Estimates, from a fitted model

For each compound: ML-estimated energy gap [eV]; ML-estimated Debye θ [K]; ML-estimated thermal conductivity κ [W/(m K)]; ML-estimated static dielectric constant
Cu₀.₁₆Li₁.₈₄ZnSnS₄: 2.33 310 3.3 8
Lu(GaS₂)₃: 2.95 280 1.5 11
Imma HfGdNO2: 3.18 430 3.3 43
Na₃.₁Ga₁.₉TeO₆: 3.79 350 1.6 9
H₇O₂N: 7.01 390 2.5 4.6
Na₂CdGeS₄: 2.93 240 1.5 9
LaSi2TeH9: 2.94 240 2.0 7.9
La₃AgSiO₇: 4.03 370 1.4 17